All results below come from a machine-learned surrogate that estimates what the named method would give; none is a calculation or measurement. Some random noise has been added.

At the ML-predicted r2SCAN meta-GGA level, the interface segregation energy (lowest-energy interface site minus semiconductor bulk site) for substitutional sulfur on the Si site at the interface between ZrVSi (relaxed from COD 9008332) and SiGe (110) (remark: an idealized interface) is -3.12 eV.
The ML-predicted r2SCAN meta-GGA value of the segregation energy (negative when the best interface site is more stable than a site inside the semiconductor) for phosphorus at a site normally held by Ge located at the Ge (110)/Ir<sub>2</sub>Si boundary (remark: an idealized interface) is -1.2 eV.
As for the Tm/SiGe (110) heterointerface hosting selenium substituting for Si (remark: an idealized interface), the best-site segregation energy with ML-predicted r2SCAN meta-GGA comes out at -3.1 eV.
The ML-predicted r2SCAN meta-GGA functional places the dopant segregation energy (best interface site relative to the semiconductor interior, negative if the interface is preferred) for the NbSi<sub>2</sub>/SiGe (001) heterointerface hosting an interstitial titanium atom (remark: an idealized interface) at about -2.6 eV.
Checked the ML-predicted r2SCAN meta-GGA minimum segregation energy (interface minus semiconductor interior, at the most favourable site) for phosphorus at a site normally held by Si at the interface between Pb and Si (110) (remark: an idealized interface) and got -1.0 eV.
In ML-predicted r2SCAN meta-GGA, the dopant segregation energy associated with one boron atom in place of a host Si atom at the interface that Si (001) forms with RuZn<sub>3</sub> (relaxed from COD 7007706) (remark: an idealized interface) is -0.7 eV.
ML-predicted r2SCAN meta-GGA segregation energy (energy change on moving the dopant from inside the semiconductor to its most stable interface site) for interstitial tungsten at the interface of Si (001) with an overlayer of TiRh<sub>3</sub> (relaxed from COD 1537861) (remark: an idealized interface): about -2.66 eV.
For the segregation energy (best interface site versus semiconductor bulk, negative values favour pile-up) of W<sub>5</sub>Si<sub>3</sub> on Si (111) with the chlorine interstitial at the interface (remark: an idealized interface), ML-predicted r2SCAN meta-GGA yields -3.1 eV.
The ML-predicted r2SCAN meta-GGA functional places the segregation energy (final minus initial energy as the dopant leaves the semiconductor interior for the best interface site) for sulfur substituting for Si at the SiGe (110) face beneath a layer of Pd<sub>3</sub>Sn (remark: an idealized interface) at -2.32 eV.
